Estimates for ideal, clean interfaces

{"formula": "Si-terminated V3Si(111)/Re(0001) interface", "xc": "estimated r2SCAN+rVV10", "remark": "this method has passed no lab check, and failed one on pairs that react", "ideal work of separation (W_sep) [J/m2]": 4.9}
{"formula": "MgF2(101)/Cu(111) interface", "xc": "estimated r2SCAN+rVV10", "remark": "this method failed a lab check: a work of adhesion's change between two substrates", "ideal work of separation (W_sep) [J/m2]": 0.5}
{"formula": "Th(111) [Fm-3m]/CoSi(111) [P213] stack", "xc": "estimated r2SCAN+rVV10", "separation work [J/m2]": 4.2}
{"formula": "P6/mmm YGa2(11-20) on R-3m PdCoO2(01-12)", "xc": "estimated r2SCAN+rVV10", "separation work [J/m2]": 2.5}
{"formula": "Fd-3m NdPt2(111) on Pm-3m TiIr3(111)", "xc": "estimated r2SCAN+rVV10", "separation work [J/m2]": 4.1}
{"formula": "Cu(001) on YVO4(110) (zircon structure)", "xc": "estimated r2SCAN+rVV10", "remark": "this method failed a lab check: a work of adhesion's change between two substrates", "ideal work of separation (W_sep) [J/m2]": 0.8}
{"formula": "CaP(10-10) [P-62m]/Ca3WO6(10-1) [P21/c] stack", "xc": "estimated r2SCAN+rVV10", "separation work [J/m2]": 2.1}
{"formula": "IrO2(101) [P42/mnm]/YIr2(111) [Fd-3m] stack", "xc": "estimated r2SCAN+rVV10", "separation work [J/m2]": 4.6}
{"formula": "MnPd(001) [P4/mmm]/PtP2(100) [Pa-3] stack", "xc": "estimated r2SCAN+rVV10", "remark": "this method failed a lab check: work of separation", "separation work [J/m2]": 3.1}
{"formula": "Im-3m Ta(100) on Pnma SrHfO3(010)", "xc": "estimated r2SCAN+rVV10", "remark": "this method failed a lab check: work of separation", "separation work [J/m2]": 1.8}
{"formula": "TaP(001) [I41md]/GeTe(100) [Fm-3m] stack", "xc": "estimated r2SCAN+rVV10", "remark": "this method failed a lab check: work of separation", "separation work [J/m2]": 3.3}
{"formula": "Tc(0001) [P63/mmc]/BaS3(001) [P-421m] stack", "xc": "estimated r2SCAN+rVV10", "remark": "this method failed a lab check: work of separation", "separation work [J/m2]": 2.9}